ML-r²SCAN predicts that Gd₅Ru₂O₁₂ [No. 12] (at 300 K) has a frequency below which heat is carried (50%) of 58.0 cm-1.

ML-r²SCAN gives Ca₂Ge₆AsN₁₁ [No. 4] (at 300 K) a frequency below which heat is carried (50%) of 63.9 cm-1.